Machine-learning estimates, not calculations

GaAs in F-43m, Hf atom at an interstitial site, q = 0, zinc-blende by estimated HSE06 → migration barrier 1.69 eV
hexagonal La2O3, rhenium atom occupying a lanthanum site beside hafnium on the lanthanum site by ML-estimated HSE06 → stabilization energy of the pair in Hf_La(+1) + Re_La(+1) → Hf_La–Re_La(+2) 0.24 eV
zinc-blende CdTe, F on Te moving with a neighbouring V_Te [+1] by ML-estimated HSE06 → migration energy 1.68 eV
TiSi2 in Fddd, lutetium hopping via vacancies, C54, on Si's site, paired with a vacancy of Si by estimated r2SCAN → energy barrier for diffusion (excluding formation) 1.8 eV